At the ML-DFT (r2SCAN) level, Pa<sub>5</sub>Tl<sub>4</sub>O<sub>15</sub> in P4/mmm, tetragonal shows a cohesive energy with spin-orbit coupling of 6.23 eV/atom.
According to ML-DFT (r2SCAN), Mg4Rh2In3 in C2/m has a cohesive energy with spin-orbit coupling of 3.04 eV/atom.